Estimated by a model fitted to DFT

Formula & Symmetry & System & Functional & Remark & Result \\
\hline
wurtzite GaN & - & nearest-neighbor pair of a W atom occupying a Ga site and C replacing a Ga atom & estimated HSE06 & - & binding energy in the neutral charge state 1.04 eV \\
wurtzite AlN & P63mc & Sc on the Al site beside Na substituting for Al & surrogate HSE06 & - & complex binding energy for total charge 0 0.14 eV \\
Al2O3 & R-3c & Pd atom at an interstitial site in the +1 charge state, corundum & estimated HSE06 & - & migration barrier 1.82 eV \\
wurtzite ZnO & - & Fe replacing a Zn atom next to substitutional Li on the Zn sublattice & surrogate HSE06 & shallow levels aren't counted & ε(+1/0) above the valence band maximum 0.44 eV \\
cubic In2O3 & - & complex of Sc in place of one In atom and Sn at an In site & estimated HSE06 & - & fixed-charge binding energy (q = +1) 0.03 eV \\
Hf0.5Zr0.5O2 in hafnia's polar orthorhombic form, with Hf and Zr in alternate (001) planes & - & nearest-neighbor pair of an extra, interstitial Li atom and Ti on the Hf site & estimated HSE06 & - & stabilization energy of the pair in Ti_Hf(+1) + Li_i(+1) → Ti_Hf–Li_i(+2) 0.28 eV \\
α-quartz SiO2 & - & Br_O-F_O pair & surrogate HSE06 & - & defect-pair binding energy for Br_O(+1) + F_O(+1) → Br_O–F_O(+2) -0.47 eV \\
diamond cubic Si & - & single Mn interstitial and substitutional Sn on the Si site on neighbouring sites & ML-estimated HSE06 & - & complex binding energy for total charge +1 0.17 eV \\